Machine-learning estimates, not calculations

Crystal & Space group & System & Method & Remark & Result \\
\hline
corundum (Al2O3) & - & Se_O-Si_Al complex & ML-predicted HSE06 & shallow levels aren't counted & transition level below conduction band (+2/+1) 6.8 eV \\
ferroelectric orthorhombic HfO2 & - & Sc on Hf's site next to interstitial F & surrogate HSE06 & shallow levels aren't counted & E_C − ε(-1/-2) 4.6 eV \\
crystalline InGaZnO4, with Ga and Zn ordered in rows & - & 1NN complex of F substituting for O with Ca at a site normally held by In & ML-estimated HSE06 & shallow levels aren't counted & distance of the +1/0 level below the conduction band 2.86 eV \\
wurtzite AlN & - & P on Al's site next to Zr on Al's site & estimated HSE06 & shallow levels aren't counted & transition level below conduction band (-1/-2) 0.53 eV \\
Si2N2O & Cmc21 & nearest-neighbour configuration of As occupying one O site and the Si monovacancy & ML-predicted HSE06 & shallow levels aren't counted & transition level below conduction band (+2/+1) 5.13 eV \\
hafnon, HfSiO4 & - & Al-on-Si substitution paired with the Zn-on-Hf substitution at nearest-neighbour distance & ML-estimated HSE06 & shallow levels aren't counted & transition level below conduction band (0/-1) 6.41 eV \\
quartz (SiO2) & P3221 & H_i interstitial beside interstitial Cu & ML-predicted HSE06 & shallow levels aren't counted & ε(0/-2) measured down from the conduction band edge 0.59 eV \\
wurtzite GaN & - & nearest-neighbor pair of Hf at a Ga site and C in place of one N atom & ML-estimated HSE06 & shallow levels aren't counted & charge transition level (+1/0) below the conduction band minimum 2.88 eV \\
h-BN & - & Ca-on-B substitution and Cl substituting for N on neighbouring sites & surrogate HSE06 & shallow levels aren't counted & E_C − ε(0/-1) 0.7 eV \\